Estimates for ideal, clean interfaces

Task: estimate the estimated r²SCAN+rVV10 result for orthorhombic BaTiO3(100) covered by NdB3O6(10-1).
Answer: work of separation W_sep 1.2 J m⁻²

Q: What does estimated r²SCAN+rVV10 give for CuPd(110)/OsB2(110) (remark: this method has passed no lab check, and failed one on pairs that react)?
A: The work of separation W_sep is 3.6 J m⁻².